ML-r2SCAN+rVV10 gives tetragonal Ca<sub>2</sub>TlBi<sub>2</sub> (P4/mbm) an imaginary part of the dielectric constant at a wavelength of 633 nm of 16.6.
ML-r2SCAN+rVV10 predicts that monoclinic C<sub>16</sub>H<sub>6</sub>O<sub>8</sub>Zn<sub>2</sub> (C2/c) has a cohesive energy (E<sub>coh</sub>) of 5.62 eV per atom.